These calculated values have been blurred a little, so none is exact.

Note that the approximate r2SCAN (Ansatz, unrelaxed) segregation energy ΔE$_{seg}$ vs. bulk for As substituting for Si in plane 3 (site 1, 4 Si neighbors) at the a-Ti$_{0.33}$Si$_{0.67}$/Si interface, sample 3 is about -0.35 eV.
With the approximate r2SCAN (Ansatz, on VASP's structure) functional, the segregation energy ΔE$_{seg}$ vs. bulk for sample 9 of the contact of amorphous Ti$_{0.50}$(Si,Ge)0.50 on Si$_{0.5}$Ge$_{0.5}$ with Ge replaced by As at plane 5, site 3 (3 Ge and 1 Si neighbours) works out to about -0.38 eV.
For P for Si in plane 3 (site 1, with 4 Si as neighbours) at a contact of amorphous Ti0.33Si0.67 on Si, sample 2, the segregation energy ΔE$_{seg}$ vs. bulk expected from approximate r2SCAN (VASP, relaxed) is about -0.54 eV.
The approximate r2SCAN (VASP, relaxed, k points: 4, spin orbit: False) segregation energy ΔE$_{seg}$ vs. bulk for In substituting for Si in plane 4 (site 4, 4 Si neighbors) at the a-Pt$_{0.50}$Si$_{0.50}$/Si interface, sample 3 is -0.45 eV.
Entry for the B impurity occupying Si site 2 in the amorphous Ti$_{0.50}$Si$_{0.50}$ contact film on Si (sample 3, neighbouring atoms: 4 Ti and 4 Si): approximate r2SCAN (Ansatz, on VASP's structure) segregation energy ΔE$_{seg}$ vs. bulk = -0.57 eV.
The segregation energy ΔE$_{seg}$ vs. bulk that approximate HSE06+SOC assigns to Ga for Si in the film (site 1, with 2 Ge and 2 Si as neighbours) at a contact of amorphous Ti0.50(Si,Ge)0.50 on Si0.5Ge0.5, sample 11 is about -0.8 eV.
System: substitutional P on the Si site (site 5, 8 Ti and 1 Ge neighbors) in the amorphous Ti$_{0.62}$(Si,Ge)0.38 contact film on Si$_{0.5}$Ge$_{0.5}$ (sample 1); functional: approximate r2SCAN (VASP, relaxed); segregation energy ΔE$_{seg}$ vs. bulk: about -1.7 eV.
With exchange and correlation described by approximate HSE06+SOC, the segregation energy ΔE$_{seg}$ vs. bulk for substitutional As on Si site 8 of plane 5, with 4 Si nearest neighbors, in wide sample 1 of an amorphous Ti$_{0.50}$Si$_{0.50}$ contact to Si is -0.38 eV.
If approximate r2SCAN (Ansatz, unrelaxed) is used for Ga substituting for Si in plane 3 (site 2, 4 Si neighbors) at the a-Ti$_{0.50}$Si$_{0.50}$/Si interface, sample 11, the resulting segregation energy ΔE$_{seg}$ vs. bulk is -1.0 eV.
Using approximate HSE06+SOC, we find that the segregation energy ΔE$_{seg}$ vs. bulk for substitutional Se on Si site 1 of plane 4, with 4 Si nearest neighbors, in wide sample 1 of an amorphous Ti$_{0.50}$Si$_{0.50}$ contact to Si is about -1.67 eV.
In the approximate r2SCAN (VASP, relaxed) description of As for Ge in the film (site 5, with 7 Ti as neighbours) at a contact of amorphous Ti0.62(Si,Ge)0.38 on Si0.5Ge0.5, sample 2, the segregation energy ΔE$_{seg}$ vs. bulk is about -1.7 eV.
What does approximate r2SCAN (VASP, relaxed) give for the segregation energy ΔE$_{seg}$ vs. bulk of In for Si in plane 1 (site 1, with 3 Ti and 3 Si as neighbours) at a contact of amorphous Ti0.50Si0.50 on Si, sample 11? -1.34 eV.
With exchange and correlation described by approximate r2SCAN (VASP, relaxed), the segregation energy ΔE$_{seg}$ vs. bulk for Ga substituting for Si in plane 3 (site 2, 4 Si neighbors) at the a-Ti$_{0.50}$Si$_{0.50}$/Si interface, sample 1 is -0.35 eV.
The approximate HSE06+SOC value of the segregation energy ΔE$_{seg}$ vs. bulk for As substituting for Si in atomic plane 4 of the interface between amorphous Ti$_{0.50}$(Si,Ge)0.50 and Si$_{0.5}$Ge$_{0.5}$ (site 1, coordinated by 3 Ge and 1 Si, sample 7) is -0.8 eV.
Method: approximate HSE06+SOC; property: segregation energy ΔE$_{seg}$ vs. bulk; structure: B substituting for Si in atomic plane 2 of the interface between amorphous Ti$_{0.50}$(Si,Ge)0.50 and Si$_{0.5}$Ge$_{0.5}$ (site 1, coordinated by 2 Ge and 2 Si, sample 18); value: about -0.61 eV.
The segregation energy ΔE$_{seg}$ vs. bulk obtained with approximate r2SCAN (Ansatz, on VASP's structure) for P for Si in plane 1 (site 1, with 2 Ti, 1 Ge and 3 Si as neighbours) at a contact of amorphous Ti0.50(Si,Ge)0.50 on Si0.5Ge0.5, sample 4 is -0.75 eV.
This section concerns wide sample 10 of the a-Ti$_{0.50}$(Si,Ge)0.50/Si$_{0.5}$Ge$_{0.5}$ contact stack with one Si atom of the amorphous film (site 6, adjacent to 4 Ti and 2 Si) replaced by Se, whose segregation energy ΔE$_{seg}$ vs. bulk in approximate r2SCAN (VASP, relaxed) is about -1.91 eV.
When Sn for Si in plane 1 (site 3, with 4 Ti and 2 Si as neighbours) at a contact of amorphous Ti0.50Si0.50 on Si, sample 7 is treated with approximate HSE06+SOC, the segregation energy ΔE$_{seg}$ vs. bulk is -0.2 eV.
